Surrogate-model predictions

Within ML-estimated HSE06, substitutional Mn on the Hf site adjacent to a single Y atom replacing Hf in monoclinic HfO2 (remark: shallow levels aren't counted) is found to have a 0/-1 thermodynamic level below the CBM of 4.36 eV.